Predictions of a model fitted to DFT for real and hypothetical materials:

Task: estimate the ML-DFT (r2SCAN) result for ScRhAg intermetallic [#63].
Answer: daylight through a 10 nm film 28.0 %

Q: What does ML-r2SCAN+rVV10 with HSE06 band edges give for a Be vacancy (VBe) in Li2BeSnSe4 (lithium beryllium tin selenide) [#121] (remark: further charges may be stable)?
A: The transition level below conduction band (0/-1) is 1.26 eV.

Task: estimate the ML-r2SCAN+U and HSE06 result for Fe3Ti2TaSb2O14 [#65].
Answer: strongest infrared line's intensity 5074 km/mol

Q: What does ML-DFT (r2SCAN) give for Mg2Sr2BAs3O13 [#164] (at 300 K)?
A: The lattice thermal conductivity is 1.70 W/(m K).

Task: estimate the ML-r2SCAN+rVV10 shifted to the HSE06 gap result for Au2SrSiTe4 [#23].
Answer: refractive index at 589 nm (along c) 3.62

Task: estimate the ML-r2SCAN+U result for Sr3Ga8Zr3O20 (strontium gallium zirconium oxide) [#2].
Answer: elastic constant (C33) 168 GPa

Task: estimate the ML-r2SCAN+U+rVV10 shifted to the HSE06 gap result for FeTi2F6 [C2/c].
Answer: predicted onset above band gap 0.109 eV

Q: What does ML-DFT (r2SCAN) give for Sc2UPuSe4 (scandium uranium plutonium selenide) [#10]?
A: The predicted band gap with spin-orbit coupling is 0.00 eV.

Task: estimate the ML-DFT (r2SCAN) result for tantalum trifluoride [#221].
Answer: interband ε2 (3 eV) 0.296

Q: What does ML-r2SCAN+rVV10 with HSE06 band edges give for P on the S site (PS) in hafnium trisulfide [#63] (in the growth that favours it most) (remark: further charges may be stable)?
A: The formation energy with Fermi level at valence band top (charge -1) is 3.11 eV.

Q: What does ML-DFT (r2SCAN) give for Mg6PtZn5 intermetallic [#10]?
A: The daylight through a 10 nm film is 20.9 %.

Q: What does ML-DFT (r2SCAN) give for Li3CoZn intermetallic [#160]?
A: The cohesive energy is 2.19 eV/atom.

Task: estimate the ML-DFT (r2SCAN) result for CaSi4Ge3Au8 [#166].
Answer: resistivity times mean free path along worst axis 28.5 ×10⁻¹⁶ Ω m²

Task: estimate the ML-r2SCAN+rVV10 and r2SCAN result for MgHgO2 [I-42d].
Answer: elastic constant (C12) 105 GPa

Task: estimate the ML-DFT (r2SCAN) result for HfSi2N4 [#62].
Answer: predicted least direct gap 2.61 eV

Q: What does ML-r2SCAN+rVV10 with HSE06 band edges give for I-42m Cu2ZnSiTe4(001) on Pnma SrHfO3(010)?
A: The conduction offset (film less substrate) is -2.49 eV.

Task: estimate the ML-r2SCAN+U shifted to the HSE06 gap result for NiAlTiLiO4 [#9].
Answer: direct absorption at 589 nm 5.6 per μm

Task: estimate the ML-r2SCAN+rVV10 result for P26H26Co2N4O10 [#2].
Answer: bulk over shear modulus 1.90

Q: What does ML-r2SCAN shifted to the HSE06 gap give for Tl2U3O8(TeO3)2 [P-1]?
A: The birefringence at 589 nm is 0.105.

Q: What does ML-DFT (r2SCAN) give for NbGaBF11 [I-42m]?
A: The r2SCAN gap without the coupling is 5.40 eV.

Task: estimate the ML-DFT (r2SCAN) result for Ag8Bi intermetallic [#139].
Answer: resistivity times mean free path along worst axis 15.8 ×10⁻¹⁶ Ω m²

Task: estimate the ML-r2SCAN+rVV10 result for ordered Rb1.5K0.5WS4 [#164].
Answer: hole density of states mass 3.68 m_e

Task: estimate the ML-hybrid DFT (HSE06) result for SrLaRhTiO6 [P21].
Answer: net moment 0.000 μB per atom

Q: What does ML-r2SCAN+rVV10 give for Mn2Ge3Te4Pb4Se8 [#4]?
A: The distance to the next valence band of its spin is 0.027 eV.

Task: estimate the ML-DFT (r2SCAN) result for apatite-type barium chlorophosphate.
Answer: isochoric specific heat at 298 K 0.383 J/(g K)

Q: What does ML-DFT (r2SCAN) give for La2Co6Mg intermetallic [#164]?
A: The permittivity at 633 nm (ε1) is -1.5.

Task: estimate the ML-DFT (r2SCAN) result for V12Ga3Ag intermetallic [#47].
Answer: highest plasma frequency 1.82 eV

Task: estimate the ML-DFT (r2SCAN) result for Zr2FeNiSb2 (zirconium iron nickel antimonide) [#160].
Answer: hole mass (in the ab plane) 1.07 m_e

Q: What does ML-DFT (r2SCAN) give for K3HgF7 (potassium mercury fluoride) [#8]?
A: The volume is 17.5 Å³ per atom.

Task: estimate the ML-r2SCAN+rVV10 shifted to the HSE06 gap result for K2GeSe3 [#2].
Answer: refractive index at 589 nm 2.25

Q: What does ML-HSE06 with spin–orbit coupling give for an InGaAs (43.75% In)/AlGaAs (81.25% Al) heterostructure (substrate: Si0.71875Ge0.28125(001))?
A: The predicted first layer's gap is 0.73 eV.

Task: estimate the ML-DFT (r2SCAN) result for CeCo4B4-type Rh4DyB4.
Answer: hydrostatic bulk modulus 246 GPa